Estimates, from a fitted model

Columns: ML-estimated out-of-plane lattice constant [nm]; ML-estimated Debye temperature Θ_D [kelvin]; ML-estimated atomic volume Ω [Å³ per atom]
O7Se3Si2Yb4 (I4_1/amd) = 0.883 336 14.54
Na0.26K0.74Ag2PS4 (I-42m) = 0.895 226 22.3
La4Sr2As5 (P-3m1) = 1.188 248 29.5
AuCl6K (R-3) = 1.216 144 26.8
Ru0.9Ni0.1 (P6_3/mmc) = 0.4700 508 13.40
Fe1.08Te0.88Se0.12 (P4/nmm) = 0.806 192 21.3
YGa1.88Al0.12 (P6/mmm) = 0.4597 337 20.9
SmPt9.4Al2.6 (I4/mmm) = 1.103 276 15.79
FSeSm (P4/nmm) = 0.741 309 18.89
Cu5Na (P6/mmm) = 0.3935 322 14.20
Fe2NiRh (P4/mmm) = 0.4123 371 12.55
Ge2MnP2 (P4_2mc) = 0.777 379 17.33
Al2F2O6SnSr2 (I4_1/amd) = 0.895 444 13.73
As2BaSn (I4/mmm) = 1.081 211 30.6
N6O (R-3m) = 0.891 205 13.66
Gd2O5PdSr (P4/mbm) = 0.579 375 13.66
CsEuSe2 (R-3m) = 2.065 163 33.3
Bi2Ho4Ni (I4/mcm) = 0.768 187 26.3
Au3Ge2Yb2 (R-3m) = 1.331 174 19.74
LiBrO2 (P42/ncm) = 0.901 239 15.06
Dy2Nb3Pb4 (P41212) = 0.669 203 23.4
Cu2PbYb2 (P4_2/mnm) = 0.4641 188 22.0
B2CNdTe2 (I4/mmm) = 1.177 260 19.39
CsYSe2 (R-3m) = 2.466 218 32.0